ML-DFT (r2SCAN) gives Mg2 Pt1 Sr1 Zn1 in I4mm, #107 a formation energy per atom of -0.51 eV atom⁻¹.
ML-DFT (r2SCAN) gives the Hf3Al–a-HfO2 interface, with 2 O/nm² at the interface (remark: a learned potential made the glass; this method failed a lab check) a metal gate effective work function of 3.56 eV.
ML-DFT (r2SCAN) gives amorphous Ge55As2Te43 (remark: a learned potential made the glass) a total dielectric constant (electronic + ionic) of 30.1.
ML-r2SCAN+rVV10 gives Ce1 Cl1 Se1 in P4/nmm, #129 a hole effective mass mh* of 8.4 m_e.
ML-r2SCAN with hybrid band edges predicts that a-Ti0.7Hf0.3O2 on InAs (remark: a learned potential made the glass; this method failed a lab check) has a CBO (Ti0.7Hf0.3O2 relative to InAs) of 2.19 eV.
an ML model of a dielectric-dependent hybrid with spin–orbit coupling predicts that BiScO3/CaSnO3 on NaTaO3(001) (remark: this method failed a lab check) has a valence band offset ΔEv (positive if lower in CaSnO3) of 1.77 eV.
ML-r2SCAN+rVV10 predicts that Se11O in P2 has a predicted VBM–CBM gap of 1.10 eV.
ML-r2SCAN and HSE06 predicts that SrCuV2O7 in Pnma has an ε_inf of 3.78.
ML-r2SCAN with HSE06 band edges gives La on Ca's site in Sr3CaO4 in Cmmm (remark: further charges may be stable) a (0/1+) charge transition level above the VBM of 4.82 eV.
ML-r2SCAN+rVV10 with HSE06 band edges gives the orthorhombic KO(110)/rhombohedral Al4C3(0001) interface a valence band offset ΔEv (positive if lower in Al4C3) of -1.50 eV.
ML-DFT (r2SCAN) predicts that a (210) slab of Ge1 Ir1 Y1 in Pnma, #62 has a surface formation energy of 1.43 J/m².
ML-DFT (r2SCAN) gives amorphous Fe78Ta22 oxide (remark: a learned potential made the glass) a total dielectric constant (electronic + ionic) of 16.9.
ML-DFT (r2SCAN) predicts that amorphous Al78Te22 oxide (remark: a learned potential made the glass) has a total dielectric constant (electronic + ionic) of 10.5.
ML-hybrid DFT (HSE06) predicts that ordered K0.5Rb0.5InGe2O6 in C2/c, #15 has a predicted VBM–CBM gap of 4.37 eV.
ML-r2SCAN+rVV10 gives amorphous Ge76Ba24 oxide (remark: a learned potential made the glass) a density of 4.52 g/cc.
ML-r2SCAN+rVV10 gives Ag32Zn18Te34S16 glass (at.%) (remark: a learned potential made the glass) a formation energy per atom of -0.17 eV atom⁻¹.
ML-DFT (r2SCAN) predicts that amorphous Sb77Mg19Ti4 oxide (remark: a learned potential made the glass) has a formation energy per atom of -2.04 eV atom⁻¹.
ML-r2SCAN+U gives a neutral O vacancy in NaVO3 in Pca21 (O-rich) a ΔEf of 2.93 eV.
ML-DFT (r2SCAN) predicts that the Rh3Ta–a-ZrO2 interface (remark: a learned potential made the glass) has a work per unit area to separate the interface without relaxation of 2.26 J/m².
ML-DFT (r2SCAN) predicts that a (102) slab of Au2 Ca1 Y1 in Amm2, #38 has a work function Φ of 3.13 eV.
ML-r2SCAN+rVV10 with HSE06 band edges gives a cubic YB6(111) contact to Sr2Nb2O7(010) (Cmcm) (remark: this method failed a lab check) a Schottky barrier to the conduction band of -0.08 eV.
ML-HSE06 with spin–orbit coupling predicts that the InxGa1−xAs (x = 0.1875)–In0.3125Al0.6875As0.875P0.125 heterointerface, (001) orientation, at the in-plane lattice constant of GaAs (remark: this method failed a lab check) has a conduction band offset ΔEc (positive if lower in In0.1875Ga0.8125As) of 0.39 eV.
ML-r2SCAN+rVV10 gives P21 Te2O5(001) on Fddd Ag2SeO4(001) (remark: this method failed a lab check) a separation work of 0.76 J/m².
ML-r2SCAN+rVV10 with HSE06 band edges gives a cubic Laves phase LuIr2(110) contact to orthorhombic Ba2PdF6(111), coincidence cell 2 (remark: this method failed a lab check) a Schottky barrier to the conduction band of 1.06 eV.